# Learned estimates of DFT results for real and hypothetical materials (not calculations)

With ML-HSE06, we obtain for RbH (space group Cmcm) an ε_inf of 2.69.
Calculations on CaGaSiN3 (space group Cc) with ML-r²SCAN yield an ε_inf of 4.77.
Calculations on Sr5P4 (space group Cmce) with ML-r2SCAN and r2SCAN+rVV10 yield an ε_inf of 7.36.
With ML-HSE06, we obtain for CsLi3Lu2O5 (space group Cmcm) an ε_inf of 3.31.
Calculations on ordered Al0.8In1.2O3 (space group R3) with ML-r²SCAN yield an ε_inf of 3.81.
Calculations on calcium orthotellurate (space group R-3) with ML-HSE06 yield an ε_inf of 3.10.
With ML-HSE06, we obtain for C6H6F4N4O8 (space group P21/c) an ε_inf of 2.30.
With ML-HSEsol, we obtain for Na40Te21S3 (space group Cmce) an ε_inf of 4.46.
With ML-HSE06, we obtain for NaCr5Se8 (space group C2/m) an ε_inf of 10.2.
Calculations on HfZr2Se6 (space group Cc) with ML-r2SCAN and r2SCAN+rVV10 yield an ε_inf of 10.1.
With ML-HSE06, we obtain for B2S2O9 (space group C2) an ε_inf of 2.50.
Calculations on KCuZnTe2 (space group Pnma) with ML-HSE06 yield an ε_inf of 6.80.
With ML-r²SCAN, we obtain for B2Te3MoS (space group P-3m1) an ε_inf of 11.6.
Calculations on Al2SeO6 (space group P321) with ML-HSE06 yield an ε_inf of 3.49.
Calculations on C4H6N14Ni (space group P-4m2) with ML-r2SCAN and r2SCAN+rVV10 yield an ε_inf of 3.07.
With ML-r²SCAN, we obtain for SeS2 (space group R-3m) a clamped-ion permittivity ε_∞ computed with the r2SCAN functional of 15.5.
With ML-r²SCAN, we obtain for BeInGaSe2S2 (space group P-1) a clamped-ion permittivity ε_∞ computed with the r2SCAN functional of 5.90.
Calculations on Gd2Ta2Ge3O14 (space group Fd-3m) with ML-r²SCAN yield a clamped-ion permittivity ε_∞ computed with the r2SCAN functional of 4.51.
With ML-r2SCAN and PBEsol+U, we obtain for Ba2ThTiO6 (space group P4/mmm) an ε_inf of 5.32.
With ML-HSE06, we obtain for SmGdMg3ZnO7 (space group Pm) an ε_inf of 3.71.
Calculations on BiVTiO6 (space group P2_1) with ML-r2SCAN+U and HSE06 yield an ε_inf of 5.31.
With ML-r2SCAN+U and HSE06, we obtain for AlSnB5PbO12 (space group R-3) an ε_inf of 3.27.
With ML-r²SCAN, we obtain for Ca4Al2Si2O11 (space group Cc) a clamped-ion permittivity ε_∞ computed with the r2SCAN functional of 3.12.
Calculations on Zn(OH)2·H2O (space group R3) with ML-r²SCAN yield an ε_inf of 2.38.
With ML-r²SCAN, we obtain for Ba5Ga6O14 (space group Cmc2_1) a clamped-ion permittivity ε_∞ computed with the r2SCAN functional of 3.38.
With ML-r²SCAN, we obtain for Mg3ZrCdN4 (space group Cm) a clamped-ion permittivity ε_∞ computed with the r2SCAN functional of 6.04.
With ML-r2SCAN and r2SCAN+rVV10, we obtain for LiCuSiS3 (space group P2_1) an ε_inf of 5.46.
Calculations on RbAl5GaAgSe11 (space group C2) with ML-r²SCAN yield an ε_inf of 6.23.
Calculations on ZnIn2Ge2O3 (space group P-4m2) with ML-r²SCAN yield a clamped-ion permittivity ε_∞ computed with the r2SCAN functional of 10.2.
Calculations on CsLaW2O8 (space group P2/c) with ML-r2SCAN and HSE06 yield an ε_inf of 3.51.
Calculations on BaCa4O7 (space group C2/c) with ML-r²SCAN yield an ε_inf of 3.32.
Calculations on H12C8Se2IClO2 (space group P1) with ML-HSE06 yield an ε_inf of 3.18.